Machine-learning estimates, not calculations

With surrogate HSE06, we obtain for the Be_Ga substitutional defect adjacent to As occupying one Ga site in wurtzite GaN a binding energy with the Fermi level at the conduction band's bottom of 0.21 eV.

With ML-estimated HSE06, we obtain for a Cu interstitial beside Te in place of one Si atom in silicon a binding energy (positive if they attract) (between neutral defects) of 0.61 eV.